# Predictions of a model fitted to DFT for materials that may not exist

Crystal, Space group, Theory, Average acoustic velocity [km s⁻¹]
rhombohedral Sc₈Bi₃Te₄Se, R-3m, ML-r²SCAN+rVV10, 2.73